compound; symmetry; functional; estimated least direct gap [eV]
B4H14Cl2S2; P2_1/c; ML-hybrid DFT (HSE06); 6.9
Zn(BF4)F; C2/c; ML-DFT (r2SCAN); 6.3